amorphous Ga51Ta49 oxide | ML-r2SCAN with HSE06's shift (remark: a learned potential made the glass; this method failed a lab check) | estimated optical band gap (Tauc): 4.8 eV
a-(SnO2)0.742(GeO2)0.183(Al2O3)0.075 | ML-r2SCAN with HSE06's shift (remark: a learned potential made the glass; this method failed a lab check) | estimated optical band gap (Tauc): 2.6 eV
a-(ZrO2)0.667(Y2O3)0.227(Ta2O5)0.107 | ML-r2SCAN with HSE06's shift (remark: a learned potential made the glass; this method failed a lab check) | estimated optical band gap (Tauc): 5.0 eV
a-(Al2O3)0.399(MgO)0.28(SiO2)0.252(CaO)0.07 | ML-r2SCAN with HSE06's shift (remark: a learned potential made the glass; this method failed a lab check) | estimated optical band gap (Tauc): 5.6 eV